Output of a DFT surrogate for materials that may not exist (not calculations)

* Ni$_2$(SeO$_4$)$_3$ (R$\bar{3}$): ML-r2SCAN+U splitting between the lowest CB and the next like-spin CB 0.02 eV
* CuAlMo$_2$O$_8$ (C2/c): ML-r²SCAN splitting between the lowest CB and the next like-spin CB 0.04 eV
* ordered KMg$_{0.5}$Cd$_{0.5}$CrCl$_6$ (P1): ML-r2SCAN+U+rVV10 splitting between the lowest CB and the next like-spin CB 0.02 eV
* MnCaCl6 (C2, No. 5): ML-r2SCAN+U+rVV10 splitting between the lowest CB and the next like-spin CB 0.09 eV
* Cs$_2$KCrBr$_6$ (Fm$\bar{3}$m): ML-r2SCAN+U+rVV10 splitting between the lowest CB and the next like-spin CB 0.07 eV
* Ba$_2$SrCuMn$_2$F$_{14}$ (Fdd2): ML-r2SCAN+U splitting between the lowest CB and the next like-spin CB 0.00 eV
* RbSr$_2$Ni$_2$F$_9$ (P$\bar{1}$): ML-r2SCAN+U splitting between the lowest CB and the next like-spin CB 0.03 eV
* K$_4$NiSbO$_6$ (C2): ML-r2SCAN+U splitting between the lowest CB and the next like-spin CB 1.68 eV